According to ML-r2SCAN+rVV10, BiCo₃O₆ (Ia-3) has a magnetization M of 0.001 Bohr magnetons per atom. According to ML-DFT (r2SCAN), V4Ni5Sb5 (R-3) has a smallest intraband plasma frequency of 1.15 eV. According to ML-DFT (r2SCAN), La₂PrO₄Cl (Pm) (remark: 4f levels left out) has an estimated direct band gap of 4.18 eV. According to ML-DFT (r2SCAN), lanthanum(III) tungstate (C2/c) (at 300 K) has a median τ of heat-carrying phonons of 8.5 ps. At the ML-r2SCAN+rVV10 level, Sr24Zn7NiTe32 (R3m) shows an atomization energy per atom of 3.80 eV/atom. At the ML-r2SCAN+rVV10 shifted to the HSE06 gap level, Cs₃P (Fm-3m) shows a n(0) of 2.65. At the ML-DFT (r2SCAN) level, Sc8PtAu2 (C2/m) shows a Poisson ratio (ν) of 0.299. At the ML-DFT (r2SCAN) level, Co₂Na₇AgO₆ (C2/m) shows an energy offset ΔE to the next same-spin valence band of 0.009 eV. At the ML-DFT (r2SCAN) level, BiSnAgCuBa₄ (P4/mmm) shows an energy of the lowest plasmon mode of 8.9 eV. At the ML-DD-r2SCANH with spin-orbit coupling level, V₂InLi₃O₈ (R3) shows a DD-r2SCANH minimum direct gap minus fundamental gap of 0.065 eV. At the ML-DFT (r2SCAN) level, Ti12Cr4C15N5 (P-6m2) shows a spontaneous magnetization of 0.010 T. According to ML-DFT (r2SCAN), Al₂Ag₃Zr₂ (Cmmm) has a luminous transmittance T_lum for a 10 nm thin film of 21.1 %. At the ML-DFT (r2SCAN) level, SnNi₂LaP (P4/nmm) shows an imaginary part of the interband dielectric function at 3 eV of 11.2. At the ML-DFT (r2SCAN) level, Cu₂ScYAs₂ (P-3m1) shows a DOS(E_F) of 0.261 per eV per atom. According to ML-r2SCAN shifted to the HSE06 gap, Rb3CeNp2O9 (P-1) has a 589 nm absorption coefficient due to k-conserving transitions of 0.0 per μm. According to ML-DFT (r2SCAN), ZnCd2Hg3Te2S4 (Pmc21) (at 300 K) has a C_V of 1.43 MJ/(m³ K).